Surrogate-model predictions

- monoclinic HfO2, In_Hf-N_i pair: ML-estimated HSE06 (remark: shallow levels aren't counted) position of the +1/0 level above the VBM 2.34 eV